* Ta6Se13 in C2/m: ML-r²SCAN highest plasma frequency 3.37 eV
* CsBiGeSe4 in P212121: ML-r2SCAN+rVV10 shifted to the HSE06 gap predicted onset above band gap 0.141 eV